| Crystal | Space group | System | Method | Remark | Transition level above valence band (+1/0) [eV] |
|---|---|---|---|---|---|
| LaCuTeS | P21/c, no. 14 | fluorine incorporated on the tellurium sublattice | ML-hybrid DFT (HSE06) | further charges may be stable | 1.05 |
| CuAu2F8 | P21/c, no. 14 | fluorine self-interstitial | ML-hybrid DFT (HSE06) | further charges may be stable | 0.77 |
| BaPd2S4 | P21/m | F on S's site | ML-r2SCAN with HSE06 band edges | further charges may be stable | 0.40 |
| MgSiO3 | R-3, no. 148 | oxygen monovacancy | ML-DD-RSH-CAM | further charges may be stable | 5.71 |
| ordered Mg0.75Zn0.25O | Pmmm, no. 47 | fluorine incorporated on the oxygen sublattice | ML-hybrid DFT (HSE06) | further charges may be stable | 4.84 |
| M-type HoTaO4 | - | gallium incorporated on the tantalum sublattice | ML-DD-RSH-CAM | further charges may be stable; 4f levels left out | 1.65 |
| Bi2Ga4O9 | P-1 | O vacancy | ML-r2SCAN with HSE06 band edges | further charges may be stable | 2.59 |
| TiSn6PN11 | C2, no. 5 | nitrogen self-interstitial | ML-hybrid DFT (HSE06) | further charges may be stable | 1.29 |
| Fe2Te3 | Ia-3, no. 206 | tin incorporated on the iron sublattice | ML-hybrid DFT (HSE06) | further charges may be stable | 0.54 |
| Ag2GeTe2S | Cmc21, no. 36 | holmium incorporated on the silver sublattice | ML-r2SCAN+rVV10 with HSE06 band edges | further charges may be stable; 4f levels left out | 0.47 |
| Ca2P2Se6 | R-3 | P vacancy | ML-r2SCAN+rVV10 with HSE06 band edges | further charges may be stable | 1.69 |
| Cu2ZnSiTe2S2 | C2 | Al on Si's site | ML-hybrid DFT (HSE06) | further charges may be stable | 0.01 |